Compound & Symmetry & Theory & Free-carrier plasma frequency [eV] \\
\hline
Al$_{2}$Ge$_{2}$Te$_{3}$Se$_{3}$ & P$\bar{6}$m2, no. 187 & ML-DFT (r2SCAN) & 1.65 \\